Estimated by a model fitted to DFT

wurtzite AlN (space group P63mc), Si-on-N substitution and the C-on-N substitution side by side; ML-estimated HSE06; Fermi-level-dependent binding energy at the conduction band's bottom: -0.33 eV
monoclinic HfO2, single Ti atom replacing Hf and Be at a site normally held by Hf side by side; surrogate HSE06; neutral complex dissociation energy: 0.44 eV
α-quartz SiO2, complex of substitutional lithium on the silicon sublattice and a N_i interstitial; ML-estimated HSE06; binding energy (positive if they attract) (Li_Si(-2) + N_i(-1) → Li_Si–N_i(-3)): 0.57 eV
zinc-blende GaP, As_Ga-P_Ga complex; ML-HSE06; energy gain upon As_Ga(0) + P_Ga(-2) → As_Ga–P_Ga(-2): 0.48 eV
wurtzite GaN, nearest-neighbour configuration of one Cl atom in an interstitial position and one Mn atom in place of a host Ga atom; estimated HSE06; stabilization energy of the pair in Mn_Ga(-1) + Cl_i(+1) → Mn_Ga–Cl_i(0): 1.33 eV
monoclinic ZrO2, 1NN complex of substitutional N on the O site with substitutional Zn on the Zr site; surrogate HSE06; charge-neutral pair binding energy: 3.34 eV
silicon, Sn substituting for Si next to the Fe_i defect; ML-HSE06; binding energy of the pair in charge state 0: -0.01 eV
germanium, first-neighbour pair formed by one Li atom in an interstitial position and a single Na interstitial; ML-predicted HSE06; binding energy (positive if they attract) (Li_i(+1) + Na_i(+1) → Li_i–Na_i(+2)): -0.2 eV
SiGe, ordered as zinc blende (the real alloy is random), single O interstitial with a single Mg atom replacing Ge as its nearest neighbour; ML-HSE06; equilibrium binding energy at the valence band's top: 1.39 eV
α-Al2O3, N on O's site next to Sn on Al's site; estimated HSE06; complex binding energy for total charge +2: -0.09 eV
monoclinic Ga2O3, 1NN complex of Te at a site normally held by O with F at an interstitial site; ML-estimated HSE06; complex binding energy with E_F at the conduction band's bottom: 0.53 eV
zinc-blende GaAs (space group F-43m), Ba on Ga's site next to S on As's site; surrogate HSE06; binding energy of the complex formed via Ba_Ga(0) + S_As(+1) → Ba_Ga–S_As(+1): 0.67 eV
HfZrO4 (space group Pc), V_Zr-Na_i pair, an ordered alloy; estimated HSE06; E_B (neutral): 5.7 eV
In0.5Ga0.5As, with In and Ga in alternate (001) planes (the real alloy is mostly random), single F interstitial as a nearest neighbour of a vacancy on the As sublattice; estimated HSE06; binding energy of the neutral pair: 1.86 eV
zinc-blende AlAs (space group F-43m), extra K atom between lattice sites and a vacancy left by a missing Al atom side by side; ML-HSE06; binding energy (positive if they attract) (between neutral defects): 2.31 eV
diamond (C), N_C substitution next to Te at a C site; ML-HSE06; binding energy with pair and constituents neutral: 2.58 eV
2H-WSe2 (space group P63/mmc), Re_W substitutional defect directly beside the F interstitial; surrogate HSE06; binding energy of the neutral pair: 1.44 eV
cubic Y2O3 (space group Ia-3), Sr on Y's site next to interstitial Mn; ML-estimated HSE06; equilibrium binding energy at the conduction band's bottom: -0.13 eV
zinc-blende ZnS, Ba_Zn-Si_Zn pair; estimated HSE06; neutral complex dissociation energy: 0.47 eV
2H-MoS2, nearest-neighbour pair of Sn substituting for Mo and a single C atom replacing S; ML-predicted HSE06; binding energy for all-neutral constituents: 0.6 eV
bulk hexagonal BN, complex of a N_B substitution and a Sc atom occupying a B site; ML-predicted HSE06; equilibrium binding energy at the valence band's top: 1.13 eV
α-quartz GeO2, tin on the germanium site beside lanthanum at a germanium site; ML-estimated HSE06; E_B (neutral): 0.23 eV
4H-SiC, N atom at an interstitial site beside Sn on the Si site; ML-estimated HSE06; complex binding energy with E_F at the conduction band's bottom: -0.04 eV
rock-salt MgO, nearest-neighbour configuration of the Co interstitial and F occupying one O site; ML-estimated HSE06; charge-conserving binding energy for F_O(+1) + Co_i(0) → F_O–Co_i(+1): 0.29 eV
rhombohedral LaAlO3, Mg replacing a La atom next to interstitial Cu; ML-HSE06; binding energy with pair and constituents neutral: 5.7 eV
litharge-type SnO, Br replacing an O atom paired with a P atom occupying an O site; estimated HSE06; binding energy associated with Br_O(+1) + P_O(-1) + h⁺ → Br_O–P_O(+1): 0.45 eV
zinc-blende InP (space group F-43m), P on the In sublattice adjacent to a single Ta atom replacing In; surrogate HSE06; stabilization energy of the pair in P_In(+1) + Ta_In(+2) → P_In–Ta_In(+3): -0.35 eV
InGaZnO4 (space group P2/m), Hf on Zn's site next to Na on Ga's site, an ordered alloy; estimated HSE06; reaction energy gain for Hf_Zn(+2) + Na_Ga(0) → Hf_Zn–Na_Ga(+2): 0.36 eV
hafnon, HfSiO4, As_O-Ti_Hf pair; surrogate HSE06; binding energy when E_F lies at the conduction band's bottom: -0.2 eV